| Formula | Space group | Theory | Elastic stiffness constant C66 [GPa] |
|---|---|---|---|
| Li4Mg(BO3)2 | Pnnm | ML-r2SCAN | 46.3 |
| Ir4PdSb4 | I4/mmm | ML-r2SCAN | 59.9 |
| Rb4Re2O9 | P21 | ML-r2SCAN | 11.6 |
| Y2Li3ScTe6 | C2/m | ML-r2SCAN+rVV10 | 26.0 |